Estimated by a model fitted to DFT

c-Si, Co_i-Si_i
functional: ML-hybrid DFT (HSE06)
remark: shallow levels aren't counted
charge-state transition level (1+/0) referenced to the VBM: 0.56 eV

wurtzite AlN [P6_3mc], C_Al-C_N
functional: ML-estimated hybrid DFT (HSE06)
remark: shallow levels aren't counted
charge-state transition level (1+/0) referenced to the VBM: 1.14 eV

tetragonal HfSiO4 [I4_1/amd], C_O-Co_i
functional: estimated hybrid DFT (HSE06)
remark: shallow levels aren't counted
charge-state transition level (8+/6+) referenced to the VBM: 1.39 eV

sapphire (Al2O3), B_Al-Nb_Al
functional: ML-hybrid DFT (HSE06)
remark: shallow levels aren't counted
charge-state transition level (3−/4−) referenced to the VBM: 8.01 eV

monoclinic HfO2 [P21/c], Si on Hf's site next to interstitial Cr
functional: ML-estimated hybrid DFT (HSE06)
remark: shallow levels aren't counted
charge-state transition level (2+/1+) referenced to the VBM: 2.95 eV

m-ZrO2, As_O-Ni_i
functional: ML-estimated hybrid DFT (HSE06)
remark: shallow levels aren't counted
charge-state transition level (4+/3+) referenced to the VBM: 1.79 eV

wurtzite GaN [P6_3mc], F_N-Y_Ga
functional: surrogate hybrid DFT (HSE06)
remark: shallow levels aren't counted
charge-state transition level (2+/0) referenced to the VBM: 2.54 eV

alpha-quartz SiO2 [P3221], Cd on Si's site next to Hf on Si's site
functional: ML-predicted hybrid DFT (HSE06)
remark: shallow levels aren't counted
charge-state transition level (1+/0) referenced to the VBM: 0.23 eV